Estimated by a model fitted to DFT

crystal	theory	remark	work of separation [J/m²]
TiO2(001) (brookite type) covered by Pt3Sn(111)	ML-estimated r2SCAN+rVV10	this method failed a lab check: a work of adhesion's change between two substrates	1.08
R-3m KPrO2(10-14) on P213 RuSi(100)	ML-estimated r2SCAN+rVV10	-	1.04
KN3(001) (I4/mcm) on an InAs(100) (F-43m) substrate	ML-estimated r2SCAN+rVV10	-	0.45
GeO2(110) (P42/mnm) on a TiCoSb(110) (F-43m) substrate	ML-estimated r2SCAN+rVV10	-	1.47
NbIr3(100) (Pm-3m) on a Ni(110) (Fm-3m) substrate	ML-estimated r2SCAN+rVV10	-	4.94
Pnnm Pd2B(101) on Pm-3m TbHg(110)	ML-estimated r2SCAN+rVV10	-	2.95
Cs(110) (Im-3m) on a HfH2(101) (I4/mmm) substrate	ML-estimated r2SCAN+rVV10	-	0.48
ThGe(100) (Fm-3m) on a MgGeAs2(001) (I-42d) substrate	ML-estimated r2SCAN+rVV10	this method failed a lab check: work of separation	1.67
Al-terminated γ-LiAlO2-type LiAlO2(101) covered by Cr(110)	ML-estimated r2SCAN+rVV10	this method failed a lab check: a work of adhesion's change between two substrates	1.91
rhombohedral oxyfluoride-type YOF(0001) covered by Cu(111)	ML-estimated r2SCAN+rVV10	this method failed a lab check: a work of adhesion's change between two substrates	0.45
Fm-3m Ni(110) on Pm-3n V3Sb(111)	ML-estimated r2SCAN+rVV10	-	4.94
Nb(110) (Im-3m) on a ZrTe5(010) (Cmcm) substrate	ML-estimated r2SCAN+rVV10	-	1.72